Estimates, from a fitted model

For each compound: ML-estimated highest optical phonon frequency [cm⁻¹]; ML-estimated mean atomic volume [Å³]
CsGe2Sb2 | 237 33.2
NiZrN2 | 658 10.44
NaBaAs | 177 30.0
TiBr2O6F2 | 892 14.42
Gd2ZnCoS6 | 372 20.0
Pnma Ta1.21Fe0.79P | 457 13.52
As0.9Ag0.1Se | 277 25.7
Cs0.02Tl0.98Hg5Cl11 | 327 27.9
Te0.32Pt5Se3.68 | 238 18.48
F21Pd6Rb5Ru | 567 16.43
La3NbSe7 | 260 25.5
Ti0.75Hf0.25O2 | 830 10.82
P-1 Ni2As3H6C2NO11 | 2683 10.67
Cs9Pb2ClO10 | 661 25.9
Ni1.8Zn0.2CuO3 | 585 9.49
Pnma CrAlSe3 | 411 23.0
HoPd2B2 | 714 13.55
NaFeAsHO5 | 1733 11.18
Zn2Br2O7 | 808 14.49
NaC8 | 1589 10.57
TbAs0.3P0.7O4 | 1039 12.44